Calculated results with some random noise added

monoclinic HfO₂ (space group P2₁/c), substitutional S impurity at the O site next to a missing O atom; approximate HSE06 (remark: a level of S_O–v_O may be missing); binding energy (positive if they attract) (between neutral defects) 0.43 eV
CuAu-I ordered In₀.₅Ga₀.₅As, substitutional S impurity at the As site next to a substitutional Si impurity at the Ga site, ordered mixed crystal; approximate HSE06; binding energy (positive if they attract) (Fermi level at the valence band's top) -0.53 eV
wurtzite BeO (space group P63mc), B on Be's site next to F on O's site; approximate HSE06 (remark: B_Be–F_O can rearrange into a lower defect); binding energy (positive if they attract) (between neutral defects) 3.1 eV
GaN, substitutional Al impurity at the Ga site next to a missing Ga atom; approximate HSE06; binding energy (positive if they attract) (Fermi level at the valence band's top) -0.12 eV
monoclinic ZrO₂, substitutional Ca impurity at the Zr site next to interstitial H; approximate HSE06 (remark: the host may rearrange around Ca_Zr–H_i(+1)); transition level above valence band (+1/-1) 1.31 eV
α-Al2O3 (space group R-3c), Mg on Al's site next to N on O's site; approximate HSE06; binding energy (positive if they attract) (Mg_Al(-1) + N_O(+3) → Mg_Al–N_O(+2)) 1.79 eV
4H-SiC (space group P63mc), Mg on Si's site next to Sc on Si's site; approximate HSE06; binding energy (positive if they attract) (Mg_Si(0) + Sc_Si(-1) → Mg_Si–Sc_Si(-1)) -0.18 eV
monoclinic ordered Hf₀.₅Zr₀.₅O₂ (space group Pc), substitutional La impurity at the Hf site next to a substitutional W impurity at the Hf site, ordered mixed crystal; approximate HSE06; transition level above valence band (0/-1) 4.55 eV
InGaZnO4 (space group P2/m), Mg on Zn's site next to Zn on Ga's site, an ordered alloy; approximate HSE06; binding energy (positive if they attract) (Fermi level at the conduction band's bottom) 0.16 eV
bixbyite In₂O₃, substitutional W impurity at the In site next to a substitutional Zr impurity at the In site; approximate HSE06; binding energy (positive if they attract) (between neutral defects) -0.36 eV
hexagonal La2O3 (space group P-3m1), Ge on La's site next to interstitial H; approximate HSE06 (remark: the host may rearrange around Ge_La–H_i(-2)); binding energy (positive if they attract) (Ge_La(-1) + H_i(-1) → Ge_La–H_i(-2)) 0.27 eV
tetragonal rutile SnO₂, substitutional Zn impurity at the Sn site next to a substitutional Zn impurity at the Sn site; approximate HSE06 (remark: the host may rearrange around Zn_Sn–Zn_Sn(-1)); binding energy (positive if they attract) (Fermi level at mid-gap) 0.68 eV